Estimates, from a fitted model

For each compound: ML-estimated thermal conductivity [W/(m K)]; ML-estimated Debye temperature θ_D [kelvins]; ML-estimated hardness [GPa]
Cu0.05Zr0.97Hf0.03Te3 | 6.3 185 1.70
SrPtO3 | 5.4 356 8.3
HgFe1.977Cr0.023S4 | 2.56 218 1.66
Rb9NiBi6Br18Cl11 | 0.297 134 0.63
KBr0.06Cl0.94 | 4.14 224 0.092
Ge0.55Sn0.45 | 10.1 271 4.27
CsHoSe2 | 1.64 204 1.62
O3Sr4Te | 3.23 278 3.06
LaFe4H2Se8Cl | 1.36 218 2.00
Ca4HfN4 | 3.59 429 7.0
SrCu2BO3F3 | 2.01 382 5.2
Cu3NbS3.01Se0.99 | 2.98 282 3.48
Sc0.9Yb0.1AlO3 | 6.0 781 15.0
LiGdSeO | 2.82 302 3.54
Re3SPd4 | 16.9 286 4.43
MgGeAs2 (magnesium germanium arsenide) | 8.4 296 5.5
Na2Nd4O7 | 1.63 376 6.1
Cu3NbO3.8Se0.2 | 1.37 301 4.27
CsSiHO3 | 1.24 272 3.09
Zn10SnAs8 | 2.11 276 3.08
RbAgBr2 | 0.51 137 0.170
BaZnPBr (P4/nmm, No. 129) | 1.35 251 2.57
NbTeS0.6Se0.4 | 2.97 196 2.67
BaGa2SiO6 (R3, No. 146) | 2.69 460 10.0
CaCoSb | 2.94 279 4.40
SrCdAu2 | 36.0 169 1.90
Zr4Si7Pd | 13.9 510 10.3
Ti1.5Cr0.5CuS4 | 1.17 358 3.45
Ag25Sn3BiSe20 | 0.257 151 0.88
Ta2CoS6 | 7.7 253 3.24
NaEuH3As2C2O7 | 1.43 293 2.80
NiNO | 10.3 500 7.4